Machine-learning estimates, not calculations

Task: estimate the surrogate r2SCAN+rVV10 result for Im-3m Mo(110) on Fd-3m PrPt2(110).
Answer: W_sep 3.81 J/m²

Task: estimate the surrogate r2SCAN+rVV10 result for CsCl-type NdZn(111)/cubic TiW(110) [bcc (110)].
Answer: W_sep 3 J/m²

Q: What does surrogate r2SCAN+rVV10 give for fcc Pd(110)/orthorhombic Rb₂P₃(111) (remark: this method failed a lab check: work of separation)?
A: The W_sep is 2.02 J/m².

Task: estimate the surrogate r2SCAN+rVV10 result for orthorhombic PtGe₂(110)/tetragonal CdSnP₂(110) (remark: this method failed a lab check: work of separation).
Answer: W_sep 0.93 J/m²

Task: estimate the surrogate r2SCAN+rVV10 result for WC-type ZrTe(112̄0)/monoclinic Sr₂Ru₃O₁₀(100).
Answer: W_sep 3.66 J/m²

Task: estimate the surrogate r2SCAN+rVV10 result for Pm-3m TmAu(100) on Pm-3m NiAl(110).
Answer: W_sep 2.94 J/m²

Q: What does surrogate r2SCAN+rVV10 give for bcc Mo(110)/tetragonal TlAlF₄(001) (remark: this method failed a lab check: work of separation)?
A: The W_sep is 0.38 J/m².

Q: What does surrogate r2SCAN+rVV10 give for cubic HoTe(100)/rhombohedral CuGaO₂(011̄2) (remark: this method failed a lab check: work of separation)?
A: The W_sep is 1.22 J/m².

Q: What does surrogate r2SCAN+rVV10 give for cubic Mo₃Si(110)/tetragonal W₅Si₃(110)?
A: The W_sep is 5.35 J/m².

Q: What does surrogate r2SCAN+rVV10 give for R-3m Bi(01-12) on I4mm BaSrTi2O6(100) [perovskite (110)] (remark: this method failed a lab check: work of separation)?
A: The W_sep is 0.52 J/m².

Task: estimate the surrogate r2SCAN+rVV10 result for cubic CdS(110)/hexagonal BaAgP(101̄0).
Answer: W_sep 0.62 J/m²

Task: estimate the surrogate r2SCAN+rVV10 result for tetragonal Sn(100)/orthorhombic TlAgTe(001) (remark: this method failed a lab check: work of separation).
Answer: W_sep 0.7 J/m²